Machine-learning estimates, not calculations

We ran ML-predicted r²SCAN+rVV10 on a cubic Sc₃InN(110)/tetragonal HfSiS(001) stack and found that its work of separation per unit area is 1.37 J/m². When I41/amd ScVO4(110) on P2/c NiWO4(120) is calculated with ML-predicted r²SCAN+rVV10, the work of separation per unit area is 1.21 J/m². When a bcc Li(110)/TiSi₂(001) (Cmcm) stack is calculated with ML-predicted r²SCAN+rVV10, the work of separation per unit area is 1.91 J/m². When a tetragonal WSi₂(101)/cubic LuMg(100) stack is calculated with ML-predicted r²SCAN+rVV10, the work of separation per unit area is 3.47 J/m². We ran ML-predicted r²SCAN+rVV10 on Pt-terminated PtCoO₂(0001) covered by Cr(110) (remark: this method has passed no lab check, and failed one on pairs that react) and found that its interface separation energy is 6.51 J/m². When Pnma CaZrO3(100) on F-43m AlAs(110) is calculated with ML-predicted r²SCAN+rVV10, the work of separation per unit area is 1.96 J/m². We ran ML-predicted r²SCAN+rVV10 on C2/m NbAs2(20-1) on Fm-3m NbN(100) and found that its work of separation per unit area is 1.7 J/m². When a cubic HoTl(111)/tetragonal MnGa(001) stack is calculated with ML-predicted r²SCAN+rVV10, the work of separation per unit area is 2.65 J/m². When I-42m Cu2CdSnTe4(101) on I41/amd ScVO4(100) is calculated with ML-predicted r²SCAN+rVV10, the work of separation per unit area is 0.33 J/m². When a cubic RbF(100)/cubic ZnSe₂(100) stack is calculated with ML-predicted r²SCAN+rVV10, the work of separation per unit area is 0.2 J/m². We ran ML-predicted r²SCAN+rVV10 on a hexagonal WC(101̄0)/tetragonal Y₂BiO₂(001) stack and found that its work of separation per unit area is 3.39 J/m². When α-cristobalite-type SiO₂(101) covered by Sr(111) is calculated with ML-predicted r²SCAN+rVV10 (remark: this method failed a lab check: a work of adhesion's change between two substrates), the interface separation energy is 0.33 J/m². We ran ML-predicted r²SCAN+rVV10 on I-42d CuInSe2(110) on I-42m Cu2ZnSiTe4(110) and found that its work of separation per unit area is 0.75 J/m². We ran ML-predicted r²SCAN+rVV10 on a rock-salt InTe(100)/hexagonal Zr(0001) stack and found that its work of separation per unit area is 2.38 J/m². When Fm-3m Co(111) on R-3m Bi4Te3(01-15) is calculated with ML-predicted r²SCAN+rVV10 (remark: this method failed a lab check: work of separation), the work of separation per unit area is 1.75 J/m². We ran ML-predicted r²SCAN+rVV10 on a cubic RuSi(110)/trirutile Bi₂MgO₆(110) stack and found that its work of separation per unit area is 4.88 J/m².